Compound & Theory & Remark & Result \\
\hline
film of orthorhombic HfGeTe$_4$(010) on rhombohedral KLaS$_2$(10$\bar{1}$4) & ML-r2SCAN+rVV10 with HSE06 band edges & - & ΔE$_v$ (HfGeTe$_4$ relative to KLaS$_2$) 1.1 eV \\
film of cubic LiH(100) on tetragonal Cu$_2$HgSiTe$_4$(110) & ML-r2SCAN+rVV10 with HSE06 band edges & - & ΔE$_v$ (LiH relative to Cu$_2$HgSiTe$_4$) -0.9 eV \\
film of orthorhombic Zn$_2$SnO$_4$(001) [spinel (100)] on cubic InP(110) & ML-r2SCAN+rVV10 with HSE06 band edges & - & ΔE$_v$ (Zn$_2$SnO$_4$ relative to InP) -1.7 eV \\
Pnnm CaBr2(010) on P42/mnm SnO2(100), fit 2 & ML-r2SCAN+rVV10 with HSE06 band edges & - & ΔE$_v$ (CaBr$_2$ relative to SnO$_2$) 1.5 eV \\
film of monoclinic Ca$_3$WO$_6$(001) on tetragonal BiOBr(001) & ML-r2SCAN+rVV10 with HSE06 band edges & - & ΔE$_v$ (Ca$_3$WO$_6$ relative to BiOBr) 1.1 eV \\
film of tetragonal LaCuOS(102) on tetragonal ZnGeAs$_2$(100) & ML-r2SCAN+rVV10 with HSE06 band edges & - & ΔE$_v$ (LaCuOS relative to ZnGeAs$_2$) -0.7 eV \\
film of cubic GaSb(110) on tetragonal AlInAs$_2$(001) [zincblende (100)], fit 3 & ML-r2SCAN+rVV10 with HSE06 band edges & - & ΔE$_v$ (GaSb relative to AlInAs$_2$) 0.6 eV \\
film of trigonal SrZn$_2$P$_2$(10$\bar{1}$1) on hexagonal ZnO(11$\bar{2}$0), fit 2 & ML-r2SCAN+rVV10 with HSE06 band edges & - & ΔE$_v$ (SrZn$_2$P$_2$ relative to ZnO) 2.2 eV \\
film of orthorhombic Sb$_2$Se$_3$(100) on tetragonal AgGaTe$_2$(101) & ML-r2SCAN+rVV10 with HSE06 band edges & - & ΔE$_v$ (Sb$_2$Se$_3$ relative to AgGaTe$_2$) -0.7 eV \\
film of cubic GaAs(111)B on monoclinic GdNbO$_4$(010) & ML-r2SCAN+rVV10 with HSE06 band edges & 4f levels left out & ΔE$_v$ (GaAs relative to GdNbO$_4$) 4.2 eV \\
film of cubic LaN(100) on orthorhombic PbBr$_2$(001) & ML-r2SCAN+rVV10 with HSE06 band edges & - & ΔE$_v$ (LaN relative to PbBr$_2$) 2.4 eV \\
film of orthorhombic Rb$_2$Se$_3$(010) on orthorhombic Li$_3$PO$_4$(101) & ML-r2SCAN+rVV10 with HSE06 band edges & - & ΔE$_v$ (Rb$_2$Se$_3$ relative to Li$_3$PO$_4$) 3.0 eV \\